Estimates for ideal, clean interfaces

| formula | functional | remark | result |
|---|---|---|---|
| Nb$_{4}$N$_{5}$ (100) (I4/m) on Ta$_{3}$AlC$_{2}$ (0001) (P6$_{3}$/mmc) | estimated r2SCAN+rVV10 | - | ideal work of separation (W$_{sep}$) 3.77 J m-2 |
| Ni$_{3}$P (100) (I-4) on Mg$_{3}$Nb$_{6}$O$_{11}$ (01-12) (P-3m1) | estimated r2SCAN+rVV10 | this method failed a lab check: work of separation | ideal work of separation (W$_{sep}$) 2.05 J m-2 |
| CoSi (111) (P2$_{1}$3) on MgPSe$_{3}$ (0001) (R-3) | estimated r2SCAN+rVV10 | this method failed a lab check: work of separation | ideal work of separation (W$_{sep}$) 1.66 J m-2 |
| Cr$_{3}$C$_{2}$ (101) (Pnma) on Na (100) (Im-3m) | estimated r2SCAN+rVV10 | - | ideal work of separation (W$_{sep}$) 1.22 J m-2 |
| Fm-3m Rb2O(111) on I4/m Ga2Te5(100) | estimated r2SCAN+rVV10 | - | ideal work of separation (W$_{sep}$) 0.38 J m-2 |
| ErAs (100) (Fm-3m) on AlInAs$_{2}$ (100) (P-4m2) [zincblende (110)] | estimated r2SCAN+rVV10 | this method failed a lab check: work of separation | ideal work of separation (W$_{sep}$) 0.95 J m-2 |
| Ag (110) (Fm-3m) on Si$_{3}$Ge (210) (P-4m2) [diamond structure (310)] | estimated r2SCAN+rVV10 | this method failed a lab check: work of separation | ideal work of separation (W$_{sep}$) 1.86 J m-2 |
| Pm-3m PdCu3(110) on P2/c LuTaO4(010) | estimated r2SCAN+rVV10 | this method failed a lab check: work of separation | ideal work of separation (W$_{sep}$) 0.85 J m-2 |
| CoSn$_{2}$ (100) (I4/mcm) on ZrTe (10-10) (P-6m2) | estimated r2SCAN+rVV10 | - | ideal work of separation (W$_{sep}$) 0.63 J m-2 |
| Cr$_{3}$C$_{2}$ (001) (Pnma) on PbI$_{2}$ (0001) (P6$_{3}$mc) | estimated r2SCAN+rVV10 | this method failed a lab check: work of separation | ideal work of separation (W$_{sep}$) 0.83 J m-2 |
| MgAu (100) (Pm-3m) on CaO (100) (Fm-3m) | estimated r2SCAN+rVV10 | this method failed a lab check: work of separation | ideal work of separation (W$_{sep}$) 1.61 J m-2 |
| P41212 Ti5Si4(001) on Fd-3m LiZn(100) | estimated r2SCAN+rVV10 | - | ideal work of separation (W$_{sep}$) 2.37 J m-2 |
| V (100) (Im-3m) on Fe$_{3}$O$_{4}$ (100) (Fd-3m) | estimated r2SCAN+rVV10 | - | ideal work of separation (W$_{sep}$) 4.34 J m-2 |
| YSi$_{2}$ (11-20) (P6/mmm) on TaAs (103) (I4$_{1}$md) | estimated r2SCAN+rVV10 | - | ideal work of separation (W$_{sep}$) 1.58 J m-2 |
| IrGe (011) (Pnma) on SnTe (100) (Fm-3m) | estimated r2SCAN+rVV10 | this method failed a lab check: work of separation | ideal work of separation (W$_{sep}$) 1.34 J m-2 |
| Ir (100) (Fm-3m) on BaI$_{2}$ (101) (Pnma) | estimated r2SCAN+rVV10 | this method failed a lab check: work of separation | ideal work of separation (W$_{sep}$) 1 J m-2 |
| SrHg (110) (Pm-3m) on Pd$_{7}$Se$_{2}$ (100) (P2$_{1}$/c) | estimated r2SCAN+rVV10 | - | ideal work of separation (W$_{sep}$) 2.4 J m-2 |
| P-62m Pd2Si(0001) on R-3m Al4C3(0001) | estimated r2SCAN+rVV10 | this method failed a lab check: work of separation | ideal work of separation (W$_{sep}$) 2.01 J m-2 |
| CoGe$_{2}$ (110) (Cmce) on WS$_{2}$ (0001) (P6$_{3}$/mmc) | estimated r2SCAN+rVV10 | this method failed a lab check: work of separation | ideal work of separation (W$_{sep}$) 0.78 J m-2 |
| P-6m2 TaN(10-11) on Ibam SiSe2(100) | estimated r2SCAN+rVV10 | this method failed a lab check: work of separation | ideal work of separation (W$_{sep}$) 2.25 J m-2 |
| P42/mnm MgH2(100) on F-43m GaN(100) | estimated r2SCAN+rVV10 | - | ideal work of separation (W$_{sep}$) 3.18 J m-2 |
| Pb (001) on top of KTaO$_{3}$ (110) | estimated r2SCAN+rVV10 | this method failed a lab check: a work of adhesion's change between two substrates | separation work 0.43 J m-2 |
| AgMg (110) on top of LaScO$_{3}$ (010) | estimated r2SCAN+rVV10 | this method failed a lab check: a work of adhesion's change between two substrates | separation work 1.55 J m-2 |
| YIr$_{2}$ (100) (Fd-3m) on Ni (100) (Fm-3m) | estimated r2SCAN+rVV10 | - | ideal work of separation (W$_{sep}$) 3.86 J m-2 |
| AlNbO$_{4}$ (001) (C2/m) on RbTbSe$_{2}$ (11-20) (R-3m) | estimated r2SCAN+rVV10 | - | ideal work of separation (W$_{sep}$) 0.56 J m-2 |
| Fm-3m LiH(100) on Fm-3m SnF3(100) | estimated r2SCAN+rVV10 | - | ideal work of separation (W$_{sep}$) 0.49 J m-2 |
| Mo (100) (Im-3m) on MgTi$_{2}$O$_{5}$ (110) (Cmcm) | estimated r2SCAN+rVV10 | this method failed a lab check: work of separation | ideal work of separation (W$_{sep}$) 2.07 J m-2 |
| PtAl (111) (P2$_{1}$3) on V$_{3}$Sn (111) (Pm-3n) | estimated r2SCAN+rVV10 | - | ideal work of separation (W$_{sep}$) 4.65 J m-2 |
| C2/m Hf2Te(001) on P4/mmm SrNb4O6(001) | estimated r2SCAN+rVV10 | - | ideal work of separation (W$_{sep}$) 0.97 J m-2 |
| CaHI (001) (P4/nmm) on GaAs (100) (F-43m) | estimated r2SCAN+rVV10 | - | ideal work of separation (W$_{sep}$) 0.32 J m-2 |
| TiAl (001) (P4/mmm) on Gd$_{2}$Ti$_{2}$O$_{7}$ (110) (Fd-3m) | estimated r2SCAN+rVV10 | this method failed a lab check: work of separation | ideal work of separation (W$_{sep}$) 1.96 J m-2 |
| YbSi$_{2}$ (11-21) (P6/mmm) on YGe (111) (Cmcm) | estimated r2SCAN+rVV10 | - | ideal work of separation (W$_{sep}$) 2.18 J m-2 |